# Surrogate-model predictions for materials that may not exist

NaZn(GeO3)(OH) [Pmn21]
functional: ML-r2SCAN meta-GGA
remark: without LO-TO splitting
maximum zone-center phonon frequency (no LO-TO splitting): 3242 cm-1

TiN(110)/1L-GaS junction
functional: ML-r2SCAN+rVV10
work of adhesion W<sub>adh</sub> for rigid separation: 1.87 J/m²

Cs2GeO3 [C2/m], (100) surface, from the bulk band edges
functional: ML-r2SCAN+rVV10
valence band maximum below the vacuum level: 4.11 eV

K2Ca2(CO3)3 [R3]
functional: ML-HSE06 hybrid DFT
estimated E<sub>gap</sub>: 6.68 eV

amorphous GeO<sub>2</sub>-Ga<sub>2</sub>O<sub>3</sub>-WO<sub>3</sub>-ZnO (17.8 mol% WO<sub>3</sub>, 16.7 mol% ZnO and 11.1 mol% Ga<sub>2</sub>O<sub>3</sub>, balance GeO<sub>2</sub>)
functional: ML-r2SCAN+rVV10
remark: a learned potential made the glass
energy of formation from the elements: -1.84 eV/atom

AsPSe<sub>6</sub>Ti [R3]
functional: ML-HSE06 hybrid DFT
formation energy from the elements: -0.46 eV/atom

Y2Pt4CoPb [P-3m1]
functional: ML-GGA-PBEsol
bulk modulus B<sub>0</sub>: 142 GPa

SiO<sub>2</sub>/HfO<sub>2</sub> (amorphous, oxide dipole layer with Sc/Eu = 50/50)
functional: ML-r2SCAN meta-GGA
remark: a learned potential made the glass; this method failed a lab check; the HfO2 is largely crystalline
V<sub>t</sub> shift: -0.268 V